Estimates, from a fitted model

AlIO features an ML-estimated enthalpy of formation of -2.1 eV atom⁻¹.